Estimated by a model fitted to DFT

ML-estimated r2SCAN+rVV10 predicts that rhombohedral CuRhO2(01-12) on a rhombohedral Ge4As2Te7(0001) substrate has a work of separation of 0.9 J/m².
ML-estimated r2SCAN+rVV10 predicts that cubic Ir3Ge7(100) on a cubic HoTe(100) substrate has a work of separation of 1.6 J/m².
ML-estimated r2SCAN+rVV10 gives tetragonal Nb4O5(100) on a cubic ErAs(100) substrate a work of separation of 2.3 J/m².
ML-estimated r2SCAN+rVV10 gives Pnma NiGe(011) on P6/mmm YSi2(11-20) a work of separation of 1.7 J/m².
ML-estimated r2SCAN+rVV10 gives cubic SrHg(110) on a tetragonal RuIn3(101) substrate (remark: this method failed a lab check: work of separation) a work of separation of 1.6 J/m².
ML-estimated r2SCAN+rVV10 gives tetragonal ZrAl3(101) on a monoclinic HfS3(001) substrate (remark: this method failed a lab check: work of separation) a work of separation of 1.7 J/m².
ML-estimated r2SCAN+rVV10 gives trigonal Er2O2Se(0001) on an orthorhombic BaPdS2(110) substrate a work of separation of 0.4 J/m².
ML-estimated r2SCAN+rVV10 gives Ce(111) in contact with CaO(001) (rock salt type) (remark: this method failed a lab check: a work of adhesion's change between two substrates) a work of separation of 1 J/m².
ML-estimated r2SCAN+rVV10 gives monoclinic CoGe(110) on a monoclinic TaSe3(10-1) substrate a work of separation of 0.7 J/m².
ML-estimated r2SCAN+rVV10 predicts that Ce(111) in contact with Ni2B(101) (CuAl2 type) (remark: this method has passed no lab check, and failed one on pairs that react) has a work of separation of 3.8 J/m².
ML-estimated r2SCAN+rVV10 predicts that hexagonal HfB2(10-11) on a cubic Cu(111) substrate has a work of separation of 3.4 J/m².
ML-estimated r2SCAN+rVV10 predicts that I4/mmm Ba2ZrO4(001) on R-3m Sr2NI(0001) has a work of separation of 0.2 J/m².